Machine-learning estimates for real and hypothetical materials.

NiNbO4 (space group P-1, triclinic) by ML-hybrid DFT (HSE06) => predicted energy band gap 2.1 eV
Be3Al4CdTe2S8 (space group P21, monoclinic) by ML-G0W0 with spin-orbit coupling => predicted energy band gap 4.3 eV
Al5Hg7As17S31 (space group P21/c, monoclinic) by ML-G0W0 with spin-orbit coupling => predicted energy band gap 2.2 eV
Mn21HgMoO44 (space group C2/c, monoclinic) by ML-hybrid DFT (HSE06) => predicted energy band gap 1.4 eV